# Estimates from a network trained on simulations for possibly hypothetical materials

Calculations on C10I8ClN3O4 (P21, No. 4) with ML-r2SCAN+rVV10 yield a mean electron effective mass of 6 electron masses.
With ML-r2SCAN+rVV10, we obtain for Cs2NpO2Br4 (C2/m, No. 12) a mean electron effective mass of 14 electron masses.
With ML-r2SCAN+rVV10, we obtain for CsNdSiO4 (P21/m, No. 11) a mean electron effective mass of 0.6 electron masses.
With ML-r2SCAN meta-GGA, we obtain for Cs4CeY3S8 (R-3m, No. 166) a mean electron effective mass of 0.6 electron masses.
Calculations on magnesium nickel hydride (C2/c, No. 15) with ML-r2SCAN meta-GGA yield a mean electron effective mass of 0.7 electron masses.
With ML-r2SCAN+rVV10, we obtain for Li4Ca4Sb3As (P-62m) a mean electron effective mass of 0.5 electron masses.
Calculations on TaI2Cl2 (Immm, No. 71) with ML-r2SCAN+rVV10 yield a mean electron effective mass of 2.1 electron masses.
Calculations on Cs4Ca(TiN2)3 (Im-3m, No. 229) with ML-r2SCAN meta-GGA yield a mean electron effective mass of 0.6 electron masses.
With ML-r2SCAN meta-GGA, we obtain for Ba6MgRu2O12 (C2/m, No. 12) a mean electron effective mass of 8 electron masses.
With ML-r2SCAN meta-GGA, we obtain for Rb4BaSrH8 (P21/m) a mean electron effective mass of 0.8 electron masses.
Calculations on Ca4SnN4 (P-1, No. 2) with ML-r2SCAN meta-GGA yield a mean electron effective mass of 0.3 electron masses.
With ML-r2SCAN meta-GGA, we obtain for HgBeTe2 (I-42d) a mean electron effective mass of 0.22 electron masses.
Calculations on K2RuTaO6 (C2221, No. 20) with ML-r2SCAN meta-GGA yield a mean electron effective mass of 1.0 electron masses.
With ML-r2SCAN+U, we obtain for Ta3Mn2Cr4GaO18 (P-1, No. 2) a mean electron effective mass of 6 electron masses.
With ML-r2SCAN meta-GGA, we obtain for Ho2TeS2 (P-3m1, No. 164) a mean electron effective mass of 0.6 electron masses.
With ML-r2SCAN meta-GGA, we obtain for Fr3TlInPb2F11 (Fm-3m, No. 225) a mean electron effective mass of 0.8 electron masses.
With ML-r2SCAN+rVV10, we obtain for TlDyI3Br (Pc, No. 7) a mean electron effective mass of 1.3 electron masses.
With ML-r2SCAN+rVV10, we obtain for Tl2NpCeSe4 (P2/m, No. 10) a mean electron effective mass of 8 electron masses.
With ML-r2SCAN+U, we obtain for BaSrMn2O5 (P4/mmm, No. 123) a mean electron effective mass of 1.0 electron masses.
Calculations on Li10Th5Ge5Se12O8 (Pbcm, No. 57) with ML-r2SCAN+rVV10 yield a mean electron effective mass of 0.9 electron masses.
Calculations on half-Heusler TmNiSb with ML-r2SCAN+rVV10 yield a mean electron effective mass of 0.6 electron masses.
With ML-r2SCAN meta-GGA, we obtain for Al3In3SnTe10 (Pbca, No. 61) a mean electron effective mass of 0.8 electron masses.
Calculations on lanthanum fluoride selenide (C2/m, No. 12) with ML-r2SCAN+rVV10 yield a mean electron effective mass of 0.9 electron masses.
With ML-r2SCAN meta-GGA, we obtain for KTmGaPO5F2 (P-1, No. 2) a mean electron effective mass of 0.5 electron masses.